Machine-learning estimates, not calculations

{"compound": "diamond cubic Si", "system": "Al_Si-Mn_i pair", "method": "surrogate HSE06", "pair binding energy at total charge +1 [eV]": 1.2}
{"compound": "4H-SiC", "system": "F on Si's site next to P on Si's site", "method": "ML-estimated HSE06", "stabilization energy of the pair in F_Si(-3) + P_Si(+1) → F_Si–P_Si(-2) [eV]": 1.96}
{"compound": "beta-Ga2O3", "space_group": "C2/m", "system": "B on Ga's site next to Nb on Ga's site", "method": "ML-HSE06", "pair binding energy for a Fermi level at the host's own trapped hole's level [eV]": 0}
{"compound": "monoclinic ZrO2", "space_group": "P21/c", "system": "Hf_Zr-Mo_Zr complex", "method": "ML-estimated HSE06", "binding energy (Fermi level at mid-gap) [eV]": 0.03}
{"compound": "wurtzite AlN", "system": "Br on the N site next to a Mn_Al substitution", "method": "surrogate HSE06", "neutral-state association energy [eV]": 3.36}
{"compound": "bulk hexagonal BN", "system": "Sc on B's site next to W on B's site", "method": "ML-estimated HSE06", "binding energy for all-neutral constituents [eV]": 0.86}
{"compound": "baddeleyite-type HfO2", "system": "F_i interstitial beside Se replacing an O atom", "method": "surrogate HSE06", "defect-pair binding energy for Se_O(0) + F_i(-1) → Se_O–F_i(-1) [eV]": 0.52}
{"compound": "2H-WSe2", "system": "1NN complex of the Ba-on-W substitution with an extra H atom between lattice sites", "method": "ML-predicted HSE06", "fixed-charge binding energy for Ba_W(-1) + H_i(+1) → Ba_W–H_i(0) [eV]": 1}
{"compound": "zircon-type ZrSiO4", "system": "S in place of one O atom beside Nb substituting for Si", "method": "estimated HSE06", "binding energy evaluated at the valence band's top [eV]": -0.53}
{"compound": "zinc-blende GaAs", "space_group": "F-43m", "system": "1NN complex of a single B atom replacing Ga with the P_Ga substitutional defect", "method": "estimated HSE06", "binding energy evaluated at the conduction band's bottom [eV]": 0.12}
{"compound": "bixbyite In2O3", "system": "Si in place of one O atom next to interstitial Cl", "method": "ML-HSE06", "fixed-charge binding energy for Si_O(0) + Cl_i(+1) → Si_O–Cl_i(+1) [eV]": 0.91}
{"compound": "tetragonal GeO2", "system": "Be on Ge's site next to Ta on Ge's site", "method": "estimated HSE06", "charge-neutral pair binding energy [eV]": 3.74}
{"compound": "α-BeO", "system": "K on Be's site next to Ta on Be's site", "method": "surrogate HSE06", "binding energy associated with K_Be(-1) + Ta_Be(0) → K_Be–Ta_Be(-1) [eV]": 0.59}
{"compound": "rutile SnO2", "system": "B on Sn's site next to interstitial N", "method": "surrogate HSE06", "binding energy at E_F = the valence band's top [eV]": 2}
{"compound": "InGaZnO4", "space_group": "P2/m", "system": "complex of B in place of one Zn atom and Si replacing a Zn atom, an ordered alloy", "method": "surrogate HSE06", "neutral-state association energy [eV]": -0.27}
{"compound": "hexagonal La2O3", "system": "Mg_La-Sn_La pair", "method": "estimated HSE06", "E_B (neutral) [eV]": 3.78}
{"compound": "zinc-blende GaSb", "space_group": "F-43m", "system": "nearest-neighbour pair of Hf at a site normally held by Ga and Mg on the Ga sublattice", "method": "ML-estimated HSE06", "binding energy of the pair in charge state 0 [eV]": 0.25}
{"compound": "cuprite Cu2O", "system": "Mg at a Cu site paired with a Si atom occupying a Cu site", "method": "ML-estimated HSE06", "binding energy (positive if they attract) (Fermi level at the valence band's top) [eV]": -0.23}
{"compound": "zinc-blende GaP", "space_group": "F-43m", "system": "Be_Ga-O_P complex", "method": "ML-predicted HSE06", "charge-neutral pair binding energy [eV]": 2.29}
{"compound": "alpha-GaN", "system": "Li substituting for Ga paired with the Mn interstitial at nearest-neighbour distance", "method": "estimated HSE06", "binding energy when E_F lies at mid-gap [eV]": 3.39}
{"compound": "wurtzite ZnO", "system": "Sn_Zn-Zn_i pair", "method": "ML-HSE06", "neutral-state association energy [eV]": 0.05}
{"compound": "quartz (SiO2)", "space_group": "P3221", "system": "Zr at a site normally held by Si and Se occupying one O site side by side", "method": "surrogate HSE06", "binding energy of the -2 complex [eV]": 1.16}
{"compound": "bulk 2H-MoS2", "system": "I on S's site next to interstitial Fe", "method": "ML-estimated HSE06", "binding energy of the neutral pair [eV]": -0.03}
{"compound": "HfZrO4", "space_group": "Pc", "system": "complex of Mg replacing a Hf atom and an extra, interstitial O atom, an ordered alloy", "method": "ML-predicted HSE06", "binding energy (positive if they attract) (Mg_Hf(0) + O_i(0) → Mg_Hf–O_i(0)) [eV]": 1.7}
{"compound": "fluorite CeO2", "system": "F at an interstitial site directly beside Na substituting for Ce", "method": "estimated HSE06", "charge-neutral pair binding energy [eV]": 0.43}
{"compound": "zinc-blende ZnS", "system": "single Se atom replacing S adjacent to the Hf_Zn substitutional defect", "method": "ML-predicted HSE06", "binding energy evaluated at the valence band's top [eV]": -0.12}
{"compound": "theta-Al2O3", "space_group": "C2/m", "system": "Br occupying one O site and the F-on-O substitution side by side", "method": "ML-predicted HSE06", "binding energy for all-neutral constituents [eV]": 2.18}
{"compound": "zinc-blende SiGe", "space_group": "F-43m", "system": "complex of Sn substituting for Ge and a single I atom replacing Ge at nearest-neighbour separation, an ordered alloy", "method": "surrogate HSE06", "energy gain upon I_Ge(0) + Sn_Ge(0) → I_Ge–Sn_Ge(0) [eV]": 0.09}
{"compound": "zinc-blende InP", "system": "W_In-Ni_i complex", "method": "ML-estimated HSE06", "reaction energy gain for W_In(+2) + Ni_i(0) → W_In–Ni_i(+2) [eV]": 0.17}
{"compound": "anatase TiO2", "space_group": "I41/amd", "system": "nearest-neighbor pair of a Zr_Ti substitution and Se replacing an O atom", "method": "ML-HSE06", "binding energy when E_F lies at the host's own trapped hole's level [eV]": -0.13}
{"compound": "diamond (C)", "system": "N on the C sublattice and Te at a site normally held by C on neighbouring sites", "method": "ML-predicted HSE06", "energy released by the reaction N_C(0) + Te_C(0) → N_C–Te_C(0) [eV]": 2.58}